These calculated values have been blurred a little, so none is exact

Vacancy-mediated chlorine diffusion in Al2O3 [C2/m] (θ-phase, on O's site, paired with a vacancy of O, charge +1) was studied in approximate HSE06 (remark: At the highest saddle the closed shell isn't the lowest electronic state), where its migration barrier (along [0 1 0]) equals 4.62 eV.